# ML estimates for known or invented materials (not calculations)

Calculations on the TaTl2KS4 (110) surface [No. 31] (from the bulk band edges) with ML-r2SCAN+rVV10 yield an ionization energy of 4.97 eV. With ML-r²SCAN, we obtain for Va_Pt (q = 0) in Pt2W [No. 62] (Pt-rich regime) a defect formation energy of 2.17 eV. With ML-r²SCAN, we obtain for Au7Ru2Ga14Mg10Ba7 [No. 44] a predicted band gap of 0.00 eV. With ML-r2SCAN with HSE06 band edges, we obtain for V3Si deposited on 3C-SiC(001) (remark: this method failed a lab check) an electron barrier of 0.30 eV. Calculations on ordered ZnTe0.8Se0.2 [No. 82] with ML-r²SCAN yield a predicted band gap of 1.77 eV. With ML-HSE06 + SOC, we obtain for the junction between InGaAs (68.75% In) and SiGe (50% Ge) on a (001) Si0.875Ge0.125 substrate (remark: this method failed a lab check) a hole barrier from the first layer into the second of 0.22 eV. With ML-r2SCAN+rVV10, we obtain for the MnCe2Se4 (103) surface [No. 4] (from the bulk band edges) an ionization energy of 4.75 eV. Calculations on Zr3Ag4Te8 [No. 213] (temperature: 300) with ML-r2SCAN+rVV10 yield a mean lattice thermal conductivity with one isotope of each element at 300 K by the Boltzmann equation in r2SCAN of 0.74 W/(m K).